# Predictions of a model fitted to DFT

[ML-r2SCAN+U] La3InO6 in Cmc21, No. 36, 300 K: cutoff frequency for 90% of the phonon heat transport = 133 cm^-1
[ML-r²SCAN] K3SbO4 in P2/c, No. 13, 300 K: cutoff frequency for 90% of the phonon heat transport = 316 cm^-1
[ML-r²SCAN] Be8Se4S3O in I-42d, No. 122, 300 K: cutoff frequency for 90% of the phonon heat transport = 174 cm^-1
[ML-r2SCAN+rVV10] AgCuMgGeTe4 in I-4, No. 82, 300 K: cutoff frequency for 90% of the phonon heat transport = 68.9 cm^-1
[ML-r²SCAN] Fe3B3Br2O8 in Cc, No. 9, 300 K: cutoff frequency for 90% of the phonon heat transport = 155 cm^-1
[ML-r2SCAN+U] AuRbO3 in P21/m, No. 11, 300 K: cutoff frequency for 90% of the phonon heat transport = 241 cm^-1
[ML-r²SCAN] La5O4F7 in C2, No. 5, 300 K: cutoff frequency for 90% of the phonon heat transport = 157 cm^-1
[ML-r²SCAN] HgGa4As4Se in R3m, at 300 K: cutoff frequency for 90% of the phonon heat transport = 130 cm^-1
[ML-r²SCAN] Al6Ge5 in R-3c, at 300 K: cutoff frequency for 90% of the phonon heat transport = 97 cm^-1
[ML-r2SCAN+U] Li2VF5 in C2/c, No. 15, 300 K: cutoff frequency for 90% of the phonon heat transport = 294 cm^-1
[ML-r²SCAN] K5La4Ge4O16F in I-4, No. 82, 300 K: cutoff frequency for 90% of the phonon heat transport = 126 cm^-1
[ML-r²SCAN] Li2CdGeS4 in Pmn21, No. 31, 300 K: cutoff frequency for 90% of the phonon heat transport = 89 cm^-1